Estimates for ideal, clean interfaces

ML-predicted r2SCAN+rVV10 predicts that Pm-3m TmAu(100) on Pm-3m TiRe(110) has a W_sep of 3.49 J m⁻². ML-predicted r2SCAN+rVV10 predicts that Pm-3m LaMg(111) on P6_3/mmc LiNbO2(0001) (remark: this method failed a lab check: work of separation) has a W_sep of 1.48 J m⁻². ML-predicted r2SCAN+rVV10 predicts that P6_3/mmc Sr(10-10) on Pm-3m TiRu(100) has a W_sep of 2.2 J m⁻². ML-predicted r2SCAN+rVV10 predicts that Fd-3m Ti2C(111) on P63/mmc Dy(0001) has a W_sep of 3.32 J m⁻². ML-predicted r2SCAN+rVV10 predicts that Sn(100) on ZrO2(−111) (baddeleyite structure) (remark: this method failed a lab check: a work of adhesion's change between two substrates) has a W_sep of 0.56 J m⁻². ML-predicted r2SCAN+rVV10 gives I4/mcm Mo5Ge3(110) on P4_12_12 SiO2(100) (remark: this method failed a lab check: work of separation) a W_sep of 2.61 J m⁻². ML-predicted r2SCAN+rVV10 predicts that P-3m1 Ta2C(0001) on Pm-3m YMg(100) has a W_sep of 2.91 J m⁻². ML-predicted r2SCAN+rVV10 predicts that Pnma Ni2Si(001) on C2/m Ni3Sn4(001) has a W_sep of 2.73 J m⁻². ML-predicted r2SCAN+rVV10 gives Fm-3m LaS(100) on P6/mmm HfB2(10-11) a W_sep of 1.77 J m⁻². ML-predicted r2SCAN+rVV10 predicts that Fm-3m Pt(100) on P-62m TaN(11-20) has a W_sep of 2.65 J m⁻². ML-predicted r2SCAN+rVV10 gives Pm-3m ZrRh3(100) on I4/mmm NbGa3(001) a W_sep of 5.3 J m⁻². ML-predicted r2SCAN+rVV10 gives Fm-3m NdSe(100) on Pn-3m Cu2O(111) (remark: this method failed a lab check: work of separation) a W_sep of 1.99 J m⁻². ML-predicted r2SCAN+rVV10 predicts that Fm-3m Pd(100) on Fm-3m La(111) has a W_sep of 4.26 J m⁻². ML-predicted r2SCAN+rVV10 predicts that P4/mmm CuAu(101) on P-3m1 SrMg2As2(0001) (remark: this method failed a lab check: work of separation) has a W_sep of 1.35 J m⁻². ML-predicted r2SCAN+rVV10 predicts that R-3m RbLaS2(0001) on P4mm PbTiO3(100) has a W_sep of 0.37 J m⁻². ML-predicted r2SCAN+rVV10 gives Pm-3m TiRu(111) on P21/m HfTe3(001) a W_sep of 2.37 J m⁻². ML-predicted r2SCAN+rVV10 predicts that Fddd TiSi2(111) on Pmn2_1 Cu2MgSiS4(010) (remark: this method failed a lab check: work of separation) has a W_sep of 0.79 J m⁻². ML-predicted r2SCAN+rVV10 predicts that Immm V3B4(110) on Fm-3m YSb(100) has a W_sep of 2.27 J m⁻². ML-predicted r2SCAN+rVV10 predicts that I4/mmm MoSi2(101) on P2_12_12_1 BeO2H2(101) (remark: this method failed a lab check: work of separation) has a W_sep of 0.79 J m⁻². ML-predicted r2SCAN+rVV10 predicts that Cmc21 Cs2Se3(010) on P21/c NdS2(100) has a W_sep of 0.45 J m⁻². ML-predicted r2SCAN+rVV10 predicts that P4/mmm TiAlN2(001) [rock salt (100)] on I4/mmm K2MgH4(001) (remark: this method failed a lab check: work of separation) has a W_sep of 0.88 J m⁻². ML-predicted r2SCAN+rVV10 predicts that Pm-3m YbIn(111) on Fd-3m LaNi2(111) has a W_sep of 2.66 J m⁻². ML-predicted r2SCAN+rVV10 gives P6/mmm ZrB2(10-11) on Fmmm Rb2P3(001) (remark: this method failed a lab check: work of separation) a W_sep of 0.49 J m⁻². ML-predicted r2SCAN+rVV10 predicts that Fd-3m HfMo2(100) on R-3m Cs2O(0001) (remark: this method failed a lab check: work of separation) has a W_sep of 0.68 J m⁻².